Machine-learning estimates for possibly hypothetical materials (not simulated directly):

With ML-r²SCAN, we obtain for Mg4C2AsSe (P-6m2) an estimated energy band gap of 0.00 eV.

With an ML model of the study of adsorption in HSE06+D4 (starting from r2SCAN's structures), we obtain for La3CuAl (20-1) (C2/m) an adsorption energy E_ads of CO calculated using HSE06 with the D4 dispersion correction of -2.53 eV.

Calculations on Ga2ZrI6 (R-3) with ML-HSE yield an estimated energy band gap of 1.68 eV.

Calculations on the Sb2SeS2 homobilayer with ML-r2SCAN+rVV10 (remark: this method failed a lab check) yield a work of separation of 0.287 J m-2.

Calculations on Mo(110) on MgSiN2(100) (β-NaFeO2 structure) with ML-r2SCAN+rVV10 (remark: this method failed a lab check) yield a work of separation of 2.71 J m-2.

Calculations on pyrochlore La2Sn2O7 (100) on top of cubic Si (110), lattice match 2 with ML-r2SCAN+rVV10 with HSE06 band edges yield a valence band lineup (La2Sn2O7 measured from Si) of -3.05 eV.

With ML-r2SCAN+rVV10, we obtain for Y4GeSe3 (210) (Pm-3m) an electron work function of 2.95 eV.

Calculations on CdGa4As2P2O (R3m) with ML-r²SCAN yield an electron band mass of 0.094 m₀.

Calculations on cubic MgAl2O4 (100) on top of monoclinic MgV2O6 (001) with ML-r2SCAN+rVV10 with HSE06 band edges yield a valence band lineup (MgAl2O4 measured from MgV2O6) of -0.44 eV.

Calculations on Ba2AlGaAg6Se8 (P2/m) with ML-HSE yield an estimated energy band gap of 1.33 eV.

Calculations on MnLaTeO6 (C2/c) with ML-r2SCAN+U yield an incompressibility of 128 GPa.

Calculations on iron incorporated on the copper sublattice (Fe_Cu) in AgCuCdSiS4 (I-4) with ML-r2SCAN with HSE06 band edges (remark: further charges may be stable) yield a (+1/0) CTL above the VBM of 1.64 eV.